Task: estimate the ML-DFT-r2SCAN result for AlAu3Sr3 (No. 107).
Answer: vibrational free energy (50 K) 17.0 meV/atom

Task: estimate the ML-DFT-r2SCAN result for Hf2Ti6Ga2B2N3 (R-3m).
Answer: vibrational free energy (50 K) 60.8 meV/atom

Task: estimate the ML-DFT-r2SCAN result for Ti2IrPd (P4/mmm).
Answer: vibrational free energy (50 K) 30.4 meV/atom

Q: What does ML-DFT-r2SCAN give for CoFeP8 (No. 15)?
A: The vibrational free energy (50 K) is 61.3 meV/atom.

Task: estimate the ML-r²SCAN+rVV10 result for AsAg2SiSe3O (No. 1).
Answer: vibrational free energy (50 K) 35.4 meV/atom

Task: estimate the ML-DFT-r2SCAN result for Sc5Rh2 (No. 194).
Answer: vibrational free energy (50 K) 29.1 meV/atom

Task: estimate the ML-r²SCAN+rVV10 result for V2Li2Rb3PSe9 (No. 2).
Answer: vibrational free energy (50 K) 28.9 meV/atom

Q: What does ML-DFT-r2SCAN give for W9Co3Mg2 (No. 63)?
A: The vibrational free energy (50 K) is 33.0 meV/atom.

Q: What does ML-DFT-r2SCAN give for TiBaTeO6 (No. 163)?
A: The vibrational free energy (50 K) is 68.7 meV/atom.

Q: What does ML-DFT-r2SCAN give for YbB3P4O4 (Pnnm)?
A: The vibrational free energy (50 K) is 92.9 meV/atom.

Task: estimate the ML-DFT-r2SCAN result for Be2Si2As3Se (No. 5).
Answer: vibrational free energy (50 K) 54.4 meV/atom

Task: estimate the ML-r²SCAN+rVV10 result for V2CrSe2O4 (No. 7).
Answer: vibrational free energy (50 K) 59.4 meV/atom